None of the values below was calculated or measured; each is a machine-learned estimate of what the named method would yield. Some random noise has been added.

The surrogate r2SCAN data give the relaxed separation work (lower of the values for leaving the impurity on the film or on the substrate) for BaO(001) (rock salt structure) coated with Co(0001), with 9.2 N atoms per square nanometre at the boundary (remark: not checked against measurements) as 1.0 J/m².
Property: segregation energy per dopant atom; system: one B atom in place of a host Si atom at the Si(110) face beneath a layer of Pd (remark: an idealized interface); surrogate r2SCAN value: -1.73 eV.
Evaluating the defect-defect binding energy for Ta on the Ge sublattice immediately neighbouring Al substituting for Ge in SiGe, ordered as zinc blende (the real alloy is random) (remark: all defects neutral) with surrogate HSE06 gives 1.60 eV.
The surrogate r2SCAN result for the bulk-to-interface segregation energy of one H atom in an interstitial position placed at the amorphous Sc2O3-on-Si3Ge(001) interface (remark: an idealized interface; a learned potential made the glass) is -0.68 eV.
The short answer is that the surrogate r2SCAN segregation energy (minimum dopant energy over interface sites minus its energy within the semiconductor) for ZrNi2Ga (relaxed from COD 1522464) on SiGe(001) with N at a site normally held by Si at the interface (remark: an idealized interface) is -2.3 eV.
Evaluating the bulk-to-interface segregation energy for an interstitial H atom at the interface of amorphous Al2O3 on Si3Ge(001) (remark: an idealized interface; a learned potential made the glass) with surrogate r2SCAN gives about -1.35 eV.
For a single Na atom replacing Hf and a vacant Hf site on neighbouring sites in polar orthorhombic HfO2, the pair stabilization energy (energy saved by combining two neutral defects into a neutral complex) expected from surrogate HSE06 is 0.16 eV.
The predicted pair binding energy (neutral charge states, negative if unbound) for interstitial Cr and the Fe interstitial on neighbouring sites in 3C-SiC, using surrogate HSE06, is about 2.6 eV.
Based on surrogate r2SCAN, the dopant segregation energy for one C atom in an interstitial position at the interface of Gd3Si5 (AlB2 type with ordered vacancies) on Ge(111) (remark: an idealized interface) is estimated at -3.4 eV.
Surrogate HSE06 puts the pair binding energy (energy of the isolated neutral defects minus that of the neutral pair) for Ni on a host lattice site with the Hf interstitial as its nearest neighbour in silicon at 2.4 eV.
When Tl(0001) on ζ-Fe2N-type W2C(111) with Si at a dose of 1.2e15 cm^-2 between them (remark: this method has passed no lab check, and failed one on pairs that react) is treated with surrogate r2SCAN+rVV10, the film-substrate work of separation (including relaxation, with the impurity remaining on the surface where it is more stable) is 1.03 J/m2.
In surrogate r2SCAN, the interface segregation energy associated with the HfSi/Ge(110) heterointerface hosting an interstitial Nb atom (remark: an idealized interface) is -3.23 eV.
